We used a machine-learned model to estimate what the named method would give for every value below; these are not calculations or measurements. Some random noise has been added.

Next is the Mg-on-Ge substitution where RuB₂ (relaxed from COD 1510818) meets Ge(100) (remark: an idealized interface), where ML-r2SCAN meta-GGA puts the best-site segregation energy at about -1.86 eV.
The predicted interfacial work of separation for the interface between La(111) and Hf-terminated HfB₂(0001) containing Si at 1.17 monolayer coverage (remark: not checked against measurements), using ML-r2SCAN meta-GGA, is 3.2 J m⁻².
With the ML-HSE06 hybrid DFT functional, the binding energy (positive if they attract) (between neutral defects) for the hydrogen–scandium complex (H_Ge–Sc_i) in zinc-blende Si0.5Ge0.5 (atomically ordered alloy) works out to 3.2 eV.
The short answer is that the ML-HSE06 hybrid DFT E<sub>b</sub> (neutral defects, energy released on pairing) for the manganese–copper complex (Mn<sub>Ge</sub>–Cu<sub>i</sub>) in α-Ge is 1.7 eV.
The value we adopt for the ML-HSE06 hybrid DFT binding energy (neutral pair from neutral constituents, positive = bound) of a Te–Hf defect pair (Te_O–Hf_i) in α-OSn (P4/nmm) is about -0.9 eV.
For a Fe interstitial defect adjacent to a Mn interstitial defect ($\mathrm{Fe_{i}}$–$\mathrm{Mn_{i}}$) in zinc blende Si$_{0.5}$Ge$_{0.5}$ (an ordered alloy), the association energy (neutral defects, positive if bound) at the ML-HSE06 hybrid DFT level of theory is about 1.4 eV.
[ML-HSE06 hybrid DFT] The association energy for neutral pair from neutral constituents (positive if bound) for the Ta_i–C_As center in CuAu-I ordered GaInAs2 (P-4m2, #115, chemically ordered alloy) is about 1.9 eV.
The ML-r2SCAN meta-GGA data give the best-site segregation energy (interface minus semiconductor interior) for a single Ge atom replacing Si at the interface of Ir on Si(110) (remark: an idealized interface) as 0.3 eV.
Next is the defect in diamond cubic Si (Fd-3m, cubic) made by adding an interstitial H atom to the Zn2V complex, where ML-HSE06 hybrid DFT puts the trap binding energy (last interstitial only, all species neutral, positive if trapped) at 2.5 eV.
The table lists the ML-HSE06 hybrid DFT binding energy E$_{b}$ for neutral defects (energy released on pairing) for the ruthenium–niobium complex (Ru$_\text{Si}$–Nb$_\text{Si}$) in zincblende Si$_{0.5}$Ge$_{0.5}$ (alloy with ordered site occupancy) as 1.0 eV.
The dopant segregation energy (positive if the dopant prefers the semiconductor interior to every interface site) for the Au_i defect at the interface that Si(111) forms with NiGe (remark: an idealized interface), according to ML-r2SCAN meta-GGA, is -1.1 eV.
For the pair binding energy for neutral defects (isolated defects minus complex) for Ba on Ge's site next to interstitial Al in diamond-cubic Ge (Fd-3m), the ML-HSE06 hybrid DFT value is about 2.48 eV.
